To the reader: each result here is what a machine-learned model estimates the named functional would give, not a calculation or measurement. Some random noise has been added.

With the estimated r2SCAN functional, the interface segregation energy (referenced to the dopant inside the semiconductor, negative if the best interface site attracts it) for a substitutional Ge atom sitting between the NbGe2 film and the Si(110) surface (remark: an idealized interface) works out to 0.0 eV.
For the segregation energy (final minus initial energy as the dopant leaves the semiconductor interior for the best interface site) of substitutional Zn at an interface site in the amorphous Ho0.7Si0.3O1.41N0.16/Ge(001) stack (remark: an idealized interface; a learned potential made the glass), estimated r2SCAN yields about 0.3 eV.
Method: estimated r2SCAN; property: interface segregation energy (lowest-energy interface site minus semiconductor bulk site); structure: the Ti_i defect in the interfacial region of In/Si(110) (remark: an idealized interface); value: about -1.05 eV.
According to estimated HSE06, the defect-pair binding energy for a substitutional N atom directly beside Br on a host lattice site in germanium (remark: all defects neutral) equals 2.3 eV.
Within estimated HSE06, the sequential binding energy (energy with which the preformed neutral cluster holds one further neutral interstitial) for a monovacancy with two Zn substituted in its first shell in silicon after capturing an extra S atom between lattice sites comes to 5.9 eV.
